ML-r²SCAN gives Nb4AsGeC2 (P-6m2) a plasma frequency ωp of 4.4 eV.
ML-r²SCAN gives YNiZn4 (P-6m2) a plasma frequency ωp of 4.8 eV.
ML-r²SCAN predicts that ScGa4Ni3W (P-3m1) has a plasma frequency ωp of 3.9 eV.
ML-r2SCAN+rVV10 gives CaSb2P (P4mm) a plasma frequency ωp of 4.9 eV.
ML-r²SCAN predicts that Ba3TmAgB4Rh4 (I4/mmm) has a plasma frequency ωp of 2.4 eV.
ML-r²SCAN gives CaLa2Mg13Zr14Ag5 (P4/mmm) a plasma frequency ωp of 2.4 eV.
ML-r²SCAN predicts that Ni2LiIn (I-4m2) has a plasma frequency ωp of 5.9 eV.
ML-r²SCAN gives Sc3OsCu2 (P-3m1) an intraband plasma energy at the r2SCAN level of 4.2 eV.
ML-r²SCAN gives Fe16Si16IrRh7 (P21/c) a plasma frequency ωp of 2.1 eV.
ML-r2SCAN+rVV10 predicts that La3PPb3Se2S (R-3) has a plasma frequency ωp of 2.3 eV.
an ML model of the bands' velocities (r2SCAN, with PBEsol's spin-orbit correction) gives Y4SbTe4 (C2/m) an intraband plasma energy at the r2SCAN level of 2.8 eV.
ML-r²SCAN gives Sc3AuAl3Sn2 (P-62m) a plasma frequency ωp of 3.5 eV.
ML-r2SCAN+rVV10 predicts that ZrGeTe (P4/nmm) has a plasma frequency ωp of 3.3 eV.
ML-r²SCAN predicts that Pd4ZnAl3 (Pmmm) has a plasma frequency ωp of 7.3 eV.
ML-r²SCAN gives CaCu3Se3 (R-3) a plasma frequency ωp of 2.3 eV.
ML-r²SCAN predicts that Ti5RuSb3 (P63/mcm) has a plasma frequency ωp of 2.4 eV.
ML-r²SCAN gives TaNiAu2 (P4mm) a plasma frequency ωp of 5.3 eV.
ML-r²SCAN predicts that Sc9Ti3Mn26Nb12Al2 (R3m) has a plasma frequency ωp of 1.6 eV.
ML-r²SCAN predicts that AcCu2Zn10 (Pmma) has a plasma frequency ωp of 4.6 eV.
ML-r²SCAN gives Zr3UAs6Ru7 (P1) a plasma frequency ωp of 1.4 eV.
ML-r²SCAN predicts that Al2Ag6Pt5Rh27 (P4/mmm) has a plasma frequency ωp of 4.5 eV.
ML-r²SCAN predicts that La2V2Co2B2Rh3 (Fmmm) has a plasma frequency ωp of 2.3 eV.
ML-r²SCAN predicts that Fe3Co3SnGe2 (F-43m) has a plasma frequency ωp of 5.1 eV.
ML-r²SCAN predicts that Ge3TiRu2 (P4/mmm) has a plasma frequency ωp of 4.3 eV.
ML-r²SCAN predicts that Ag8MoRh4F34 (Amm2) has a plasma frequency ωp of 0.5 eV.
ML-r²SCAN gives W4NAs (C2/c) a plasma frequency ωp of 3.6 eV.
ML-r²SCAN gives Y5Al2Ge2 (Cmce) a plasma frequency ωp of 1.9 eV.
ML-r²SCAN predicts that V3Pd4Si4 (Immm) has a plasma frequency ωp of 1.7 eV.
ML-r²SCAN gives ZnMo2Ga2 (P4/mbm) a plasma frequency ωp of 2.3 eV.
ML-r2SCAN+rVV10 predicts that NbGeOS (C2/m) has a plasma frequency ωp of 3.8 eV.
ML-r²SCAN predicts that Sc4Ni2Hg5 (P2/m) has a plasma frequency ωp of 3.7 eV.
ML-r²SCAN predicts that DyFe3Ge2B12Pd (I-42m) has a plasma frequency ωp of 1.7 eV.